All results below come from a machine-learned surrogate that estimates what the named method would give; none is a calculation or measurement. Some random noise has been added.

When an interface holding B at a coverage of 1/2 ML between Mo (110) and TaN-ended Ta2N (11-21) (ε-Fe2N structure) (remark: not checked against measurements) is treated with estimated r2SCAN, the work of separation (relaxed separated slabs minus the joined interface, per unit area, with the impurity on its preferred side) is about 4.54 J m⁻².
What does estimated r2SCAN+rVV10 give for the work of separation (relaxed, with the impurity staying on whichever surface gives the lower energy) of TiN (001)/CoSi (110) (FeSi structure) with Zr at 0.29 monolayer coverage between film and substrate (remark: this method has passed no lab check, and failed one on pairs that react)? 2.3 J m⁻².
Within the estimated r2SCAN+rVV10 approximation, the interfacial work of separation for a layer of Pd (111) on a substrate of IrO2 (110) (rutile structure) with 12.5 atoms/nm² of F sandwiched between them (remark: this method has passed no lab check, and failed one on pairs that react) takes the value 2.1 J m⁻².
The estimated r2SCAN+rVV10 functional places the impurity-modified work of separation for Cr (110) deposited over F at a coverage of 1/2 ML on HfO2 (111) (baddeleyite structure) (remark: this method failed a lab check: a work of adhesion's change between two substrates) at about 1.30 J m⁻².
We consider the Re (0001)/Hf-ended SrHfO3 (010) (orthorhombic perovskite structure) boundary decorated with 0.87 ML of H (remark: not checked against measurements), for which the estimated r2SCAN relaxed separation work (lower of the values for leaving the impurity on the film or on the substrate) is 0.31 J m⁻².
The estimated r2SCAN+rVV10 prediction for the work of separation (relaxed separated slabs minus the joined interface, per unit area, with the impurity on its preferred side) of Fe (110) on SrF2 (111) (fluorite structure) with F at an areal density of 5.8 nm^-2 between them (remark: this method failed a lab check: a work of adhesion's change between two substrates) is about 0.4 J m⁻².
Entry for the Cu (111)/Ru-ended RuSi (111) (caesium chloride structure) interface with B at an areal density of 6.8 nm^-2 (remark: this method has passed no lab check, and failed one on pairs that react): estimated r2SCAN+rVV10 work of separation (relaxed, with the impurity staying on whichever surface gives the lower energy) = 3.5 J m⁻².
The relaxed separation energy per unit area that estimated r2SCAN+rVV10 assigns to Ga (010) on NiSi2 (110) (fluorite structure) with a sheet density of 5.9e14 S atoms per cm² where the two meet (remark: this method has passed no lab check, and failed one on pairs that react) is 0.95 J m⁻².
Estimated film-substrate work of separation (including relaxation, with the impurity remaining on the surface where it is more stable) for an overlayer of Sc (0001) on B-ended ZrB2 (0001) (aluminium diboride structure) with 13.2 atoms/nm² of Cl at the buried interface (remark: this method has passed no lab check, and failed one on pairs that react) (estimated r2SCAN+rVV10): about 0.4 J m⁻².
Here the work of separation for the interface between Pt (001) and IrO2 (110) (rutile structure) containing 13.0 B atoms per square nanometre (remark: this method has passed no lab check, and failed one on pairs that react) is given by estimated r2SCAN+rVV10 as 3.6 J m⁻².
Result for TiN (001) in contact with Ti-ended Ti3SiC2 (0001) (312 MAX structure) across an interface containing B at an areal density of 7.2 nm^-2 (remark: this method has passed no lab check, and failed one on pairs that react), estimated r2SCAN+rVV10 level, interfacial work of separation: 3.7 J m⁻².
With the estimated r2SCAN+rVV10 functional, the work of adhesion (energy per area to part the interface into relaxed surfaces, leaving the impurity where the energy is lower) for Sc (0001) in contact with Ta-ended Ta2B (001) (CuAl2 structure) across an interface containing 1.1e15 atoms/cm² of S (remark: this method has passed no lab check, and failed one on pairs that react) works out to about 2.8 J m⁻².
